Output of a DFT surrogate for possibly hypothetical materials

Within ML-r2SCAN+U and HSE06, Rb$_4$Li$_4$VCr$_2$Br$_6$F$_{11}$ [Cm, #8] is found to have a static dielectric constant κ of 7.6.

Within ML-HSE06, Cs20Zn6SiTe3As10 [C222] is found to have an electronic contribution to the dielectric constant of 4.96.

Within ML-r2SCAN+rVV10 with HSE06 band edges, the tetragonal BaTe$_3$(001)/cubic PtP$_2$(100) interface is found to have a valence band lineup (BaTe$_3$ measured from PtP$_2$) of -0.10 eV.

Within ML-RPBE, the Pb$_2$InSbTe$_4$ (10$\bar{1}$4) surface [R$\bar{3}$m, #166] is found to have a RPBE ΔE$_{ads}$(*C) of 4.78 eV.